Machine-learning estimates, not calculations

At the ML-estimated HSE06 hybrid DFT level, a nearest-neighbor Te(O)–Zn(Ti) pair in anatase (titanium dioxide) (remark: shallow levels aren't counted) shows a trap level E_t − E_v (0/-2) of 2.32 eV.
At the ML-estimated HSE06 hybrid DFT level, a vacancy of Si next to interstitial Fe in diamond cubic Si in Fd-3m shows an association energy (> 0 is attractive) for neutral defects of 2.13 eV.
According to ML-estimated HSE06 hybrid DFT, Sn on Al's site next to interstitial Li in wurtzite AlN in P63mc (remark: shallow levels aren't counted) has a trap depth E_c − E_t (-1/-2) of 0.08 eV.
According to ML-predicted HSE06 hybrid DFT, Sc(i) diffusion in MgO (magnesium oxide) (3+ charge state) has a migration barrier of 2.27 eV.
According to ML-estimated HSE06 hybrid DFT, a nearest-neighbor Sb(Sn)–C(i) pair in rutile tin dioxide has an association energy (> 0 is attractive) for E_F at midgap of -1.08 eV.
At the surrogate HSE06 hybrid DFT level, a nearest-neighbor C(O)–Fe(Hf) pair in monoclinic hafnium oxide in P2_1/c shows an association energy (> 0 is attractive) for C(O)⁺¹ + Fe(Hf)⁻¹ → (C(O)-Fe(Hf))⁰ of 2.11 eV.
According to ML-HSE06 hybrid DFT, a nearest-neighbor Y(Ca)–v(Ca) pair in CaF2 (calcium fluoride) in Fm-3m (remark: shallow levels aren't counted) has a trap level E_t − E_v (0/-1) of 1.51 eV.
According to ML-predicted HSE06 hybrid DFT, a nearest-neighbor C(Te)–v(Zn) pair in ZnTe (zinc telluride) has an association energy (> 0 is attractive) for C(Te)⁻² + v(Zn)⁻¹ → (C(Te)-v(Zn))⁻³ of -0.57 eV.
According to ML-HSE06 hybrid DFT, a nearest-neighbor Al(Si)–O(Si) pair in 3C-silicon carbide has an association energy (> 0 is attractive) for E_F at midgap of 0.88 eV.
According to estimated r2SCAN meta-GGA, Mo(i) diffusion in tetragonal zirconia in P4_2/nmc (6+ charge state) has a migration barrier of 3.01 eV.
At the ML-HSE06 hybrid DFT level, a nearest-neighbor Li(Ge)–Te(O) pair in rutile germanium dioxide shows an association energy (> 0 is attractive) for Li(Ge)⁺¹ + Te(O)⁺² → (Li(Ge)-Te(O))⁺³ of 6.31 eV.
At the estimated HSE06 hybrid DFT level, Sr on Mo's site next to a vacancy of Mo in 2H-MoS2 in P63/mmc shows an association energy (> 0 is attractive) for Sr(Mo)⁰ + v(Mo)⁻¹ → (Sr(Mo)-v(Mo))⁻¹ of 2.54 eV.
According to ML-HSE06 hybrid DFT, a pair made of Lu replacing Zn and an interstitial vanadium atom in InGaZnO4 (IGZO) in P2/m (an ordered alloy) (remark: shallow levels aren't counted) has a trap level E_t − E_v (+3/+2) of 2.07 eV.
According to ML-predicted HSE06 hybrid DFT, a nearest-neighbor La(Hf)–Sc(Hf) pair in ordered Hf0.5Zr0.5O2 in Pc (an ordered alloy) has an association energy (> 0 is attractive) for La(Hf)⁺¹ + Sc(Hf)⁰ → (La(Hf)-Sc(Hf))⁺¹ of 1.07 eV.
At the estimated HSE06 hybrid DFT level, F on O's site next to Fe on Zn's site in wurtzite ZnO in P63mc shows an association energy (> 0 is attractive) for neutral defects of 0.08 eV.
At the surrogate HSE06 hybrid DFT level, Si on Ga's site next to Sr on Ga's site in zinc-blende GaP in F-43m (remark: shallow levels aren't counted) shows a trap level E_t − E_v (+1/0) of 0.03 eV.